Properties predicted by machine learning for possibly hypothetical materials (not calculations):

When the 6H-SiC (0001̄)–Yb interface is calculated with ML-r²SCAN, the interfacial energy σ is 1.13 J/m^2.
When C2/m TaAs2(100) on F-43m GaAs(110) is calculated with ML-r2SCAN+rVV10 (remark: this method failed a lab check), the work of separation is 1.31 J/m^2.